Throughout this document, values are a machine-learned model's estimates of what the named functional would produce, not calculations or measurements. Some random noise has been added.

The ML-estimated HSE06 result for the defect binding energy (pair and separate parts all uncharged, positive means bound) of one Mn atom in place of a host Sc atom next to an interstitial S atom in Sc2O3 is 2.3 eV.
The ML-estimated r2SCAN dopant segregation energy (positive if the dopant prefers the semiconductor interior to every interface site) for Eu (bcc) on SiGe(001) with the Mo interstitial at the interface (remark: an idealized interface) is -2.6 eV.
The table lists the ML-estimated HSE06 neutral-state binding energy for the first-neighbour pair formed by substitutional C on the O site and the Fe interstitial in Sc2O3 (Ia-3) as 4.7 eV.
For the work of adhesion (energy per area to part the interface into relaxed surfaces, leaving the impurity where the energy is lower) of the AgMg(110)-on-ScB2(10-11) (aluminium diboride structure) interface carrying 0.42 ML of S (remark: this method has passed no lab check, and failed one on pairs that react), ML-estimated r2SCAN+rVV10 yields 1.1 J/m².
